ML-r2SCAN meta-GGA gives I3 Li3 O6 U1 [P1] a reflectivity below the band gap of 0.121.
ML-HSE06 hybrid DFT predicts that Al1 F5 H1 O1 Rb2 [P2] has a predicted band gap in the presence of spin-orbit coupling of 7.33 eV.
ML-r2SCAN meta-GGA gives Cd1 Cu1 Pr1 [P-62m] a mean interband ε″ (800–2500 nm) of 36.3.
ML-r2SCAN meta-GGA gives K1 O6 Sr1 Tb1 W1 [F-43m] (at T = 300 K) a frequency at 50% cumulative lattice thermal conductivity of 103 cm⁻¹.
ML-r2SCAN meta-GGA gives ordered Sr2Al0.4In0.6Pd6 [C2/m] an optical absorption per unit volume of a small spherical particle in water between 700 and 1350 nm of 5.52 μm²/μm³.
ML-r2SCAN meta-GGA predicts that Hf4InN2Te [P-6m2] has an E_coh of 6.11 eV atom⁻¹.
ML-r2SCAN + SOC predicts that C13H11ClO3 [P21] has a r2SCAN Eg w/ SOC of 3.03 eV.
ML-r2SCAN meta-GGA predicts that CuIn3P2Te2 [Cmm2] (at 300 K) has a thermal-conductivity-weighted median phonon group velocity of 1.90 km/s.
ML-r2SCAN and r2SCAN+rVV10 gives NaGa5S8 [P-4] a reflectivity below the band gap of 0.145.
ML-r2SCAN meta-GGA predicts that Ca3 Ir1 Sn1 [I-42d] has a D_calc of 5.22 g/cm^3.
ML-r2SCAN meta-GGA gives YMn7Al3O16 [I41/a] a wavelength of the reflectance dip of 571 nm.
ML-r2SCAN meta-GGA predicts that Y1 Zn1 [R-3m] has an Im ε_inter at ħω = 3 eV of 12.4.